{"formula": "Bi2GeTe4", "sg": "C2/m", "case": "neutral Te vacancy, Te-rich", "xc": "ML-r²SCAN+rVV10", "formation energy [eV]": 1.61}
{"formula": "Sr2GeC2", "sg": "P42/mbc", "case": "neutral C vacancy, C-rich", "xc": "ML-r²SCAN", "formation energy [eV]": 1.35}
{"formula": "Ba3Al3P5", "sg": "R-3c", "case": "neutral Al vacancy, Al-rich", "xc": "ML-r²SCAN+rVV10", "formation energy [eV]": 3.70}
{"formula": "Sc3Ir2Pd", "sg": "P4/mmm", "case": "neutral Sc vacancy, Sc-rich", "xc": "ML-r²SCAN", "formation energy [eV]": 3.09}